{"compound": "C14H12N2O3Se", "space_group": "P-1", "method": "ML-r²SCAN + SOC", "r2SCAN gap with the coupling [eV]": 2.40}